Properties predicted by machine learning for real and hypothetical materials (not first-principles results):

[ML-r2SCAN+rVV10 with HSE06 band edges] Bi2Te3(0001) (R-3m) on a Ba2ZnBi2(011) (Ibam) substrate: ΔE_v (Bi2Te3 relative to Ba2ZnBi2) = -1.24 eV
[ML-r2SCAN+rVV10 with HSE06 band edges] InGaO3(10-10) (P63/mmc) on a BAs(100) (F-43m) substrate: ΔE_v (InGaO3 relative to BAs) = -3.12 eV
[ML-r2SCAN+rVV10 with HSE06 band edges] Sr3Ti2O7(001) (I4/mmm) on a SnS2(0001) (P-3m1) substrate: ΔE_v (Sr3Ti2O7 relative to SnS2) = 1.43 eV
[ML-r2SCAN+rVV10 with HSE06 band edges] Fm-3m CaF2(110) on P-3m1 CaI2(0001), fit 2: ΔE_v (CaF2 relative to CaI2) = -2.10 eV